Values estimated by a neural network for known or invented materials.

## FeNiPd5Zn3 (space group Cmmm, No. 65), (221) slab
ML-r2SCAN results
γ_surf: 1.5 J/m2

## AgCaCuSiTe4 (space group I-4, No. 82), (110) slab
ML-r2SCAN+rVV10 results
γ_surf: 0.5 J/m2